# Values estimated by a neural network for materials that may not exist (not simulated directly)

Calculations on monoclinic ordered Sn0.75Ge0.25Te0.5Se0.5 (Pm) with ML-r2SCAN+rVV10 and r2SCAN yield a thin-film piezo coefficient e31f (max.) of 1.13 C/m². With ML-r²SCAN, we obtain for trigonal Sr2Li2Pt3F18 (P321) a thin-film piezo coefficient e31f (max.) of 0.076 C/m².